According to ML-GGA-PBEsol, the point defect V_O^{×} in BaTiO3 (C2/c, No. 15) (under oxygen-rich conditions) has a formation energy E_f of 5.80 eV.
According to ML-PBE0, ErReSe5 (C2221, No. 20) has a static εr of 11.2.